Approximate values: calculated results with some random noise added.

With the approximate r2SCAN meta-GGA functional, the highest transition state energy for dopant hopping for migration of the Mo_Ti–V_Ti pair in rock-salt TiN (Fm3̄m, #225) (remark: The test that the top is a first-order saddle didn't settle) works out to 3.8 eV.
The table lists the approximate HSE06 hybrid DFT highest transition state energy for dopant hopping for As migration by the vacancy mechanism in Si (Fd-3m, diamond-cubic, on Si's site, paired with a vacancy of Si, charge -1, unpaired electrons: 2) (remark: If the spin changes on the way, to 0 unpaired electrons, the barrier in r2SCAN could be as low as 1.15 eV; If the spin changes on the way, to 0 unpaired electrons, the barrier in HSE06 could be as low as 1.19 eV) as about 1.1 eV.
With approximate r2SCAN meta-GGA, the highest transition state energy for dopant hopping for migration of the Pd_Pt–V_Pt pair in fcc Pt (Fm3̄m, #225) is about 1.05 eV.
[approximate r2SCAN meta-GGA] The highest transition state energy for dopant hopping for migration of the La_Y–V_Y pair in rhombohedral YOF (R3̄m, #166, q=-3) is about 3.53 eV.
Result for migration of the Ga_Zr–V_Zr pair in monoclinic ZrO₂ (P2₁/c, #14, q=-5) (remark: The guest and the vacancy have formal charges of one sign, so they may repel, and be kept together only by the definition), approximate HSE06 hybrid DFT level, highest transition state energy for dopant hopping: about 1.16 eV.
